# Estimates from a network trained on simulations for known or invented materials

| formula | space group | functional | ε(0) |
|---|---|---|---|
| Tl2SnSe3 | P-1 | ML-r²SCAN and r²SCAN+rVV10 | 22.2 |
| FeO₅P | Pna2₁ | ML-r²SCAN+U, with HSE06's ε∞ | 7.5 |
| SeF4 | P212121 | ML-r²SCAN and r²SCAN+rVV10 | 6.53 |
| La2SiO4(SeN2) | P-1 | ML-r²SCAN | 16.0 |